To the reader: each result here is what a machine-learned model estimates the named functional would give, not a calculation or measurement. Some random noise has been added.

ML-estimated r2SCAN+rVV10 | the W(110)/N-terminated ε-TaN-structured TaN(11-21) boundary decorated with chlorine at an areal density of 10.7 nm^-2 (remark: this method has passed no lab check, and failed one on pairs that react) | separation energy per unit area (after relaxation, impurity kept on the side that minimizes the energy) | 1.11 J/m2
Density functional theory with ML-estimated r2SCAN+rVV10 puts the relaxed work of adhesion for the Cd(0001)/MoSi2(110) stack with boron at a coverage of 0.57 ML between the layers (remark: this method has passed no lab check, and failed one on pairs that react) at 1.2 J/m2.
The ML-estimated r2SCAN+rVV10 value of the work of separation (relaxed, with the impurity staying on whichever surface gives the lower energy) for the interface between Pd(111) and WC-terminated W2C(110) containing sulfur at a dose of 5.0e14 cm^-2 (remark: this method has passed no lab check, and failed one on pairs that react) is 2.02 J/m2.
ML-estimated r2SCAN+rVV10 relaxed film-substrate work of separation for YB2(10-11) coated with RuAl(110), with a sheet density of 4.2e14 hydrogen atoms per cm² at the boundary (remark: this method has passed no lab check, and failed one on pairs that react): about 3.0 J/m2.
The ML-estimated DFT-r2SCAN number for the relaxed adhesion energy (work per area to split the interface, minimized over which surface keeps the impurity) of Ir(111)/MoB2(01-12) with manganese impurities at 1.0e15 cm⁻² between film and substrate (remark: not checked against measurements) is 5.1 J/m2.
For Cu(001) on SnO2(110) with zirconium at 12.8 atoms per nm² trapped beneath the film (remark: not checked against measurements), the relaxed adhesion energy (work per area to split the interface, minimized over which surface keeps the impurity) expected from ML-estimated DFT-r2SCAN is about 0.4 J/m2.
ML-estimated r2SCAN+rVV10 | Ir(111) deposited over chlorine at a coverage of 0.62 ML on baddeleyite-structured ZrO2(001) (remark: this method failed a lab check: a work of adhesion's change between two substrates) | relaxed adhesion energy (work per area to split the interface, minimized over which surface keeps the impurity) | about 0.3 J/m2
The ML-estimated r2SCAN+rVV10 value of the relaxed film-substrate work of separation for AgMg(110) on N-terminated Ta2N(11-21) with sulfur at 0.43 monolayer coverage where the two meet (remark: this method has passed no lab check, and failed one on pairs that react) is 1.2 J/m2.
Density functional theory with ML-estimated DFT-r2SCAN puts the relaxed adhesion energy (work per area to split the interface, minimized over which surface keeps the impurity) for the Ag(111)-on-LaAlO3(10-14) interface carrying nitrogen at 8.6 atoms per nm² (remark: not checked against measurements) at 0.03 J/m2.
For a system consisting of Au(111) on Mo-terminated Mo3Si(001) with fluorine at an areal density of 5.6 nm^-2 trapped beneath the film (remark: this method has passed no lab check, and failed one on pairs that react), the ML-estimated r2SCAN+rVV10 relaxed separation energy per unit area is 1.1 J/m2.
Based on ML-estimated r2SCAN+rVV10, the work of adhesion (energy per area to part the interface into relaxed surfaces, leaving the impurity where the energy is lower) for the Ag(111)-on-Ru-terminated RuSi(111) interface carrying nitrogen at a coverage of 0.33 ML (remark: this method has passed no lab check, and failed one on pairs that react) is estimated at 2.1 J/m2.
ML-estimated DFT-r2SCAN puts the interfacial work of separation for Ir(111) on YTaO4(010) with 5.0 atoms of fluorine per square nanometre where the two meet (remark: not checked against measurements) at 1.1 J/m2.
If you need the relaxed work of separation for PdCoO2(01-12) coated with Ni(001), with an amount of fluorine equivalent to 0.86 ML at the boundary (remark: this method has passed no lab check, and failed one on pairs that react), ML-estimated r2SCAN+rVV10 gives 1.2 J/m2.
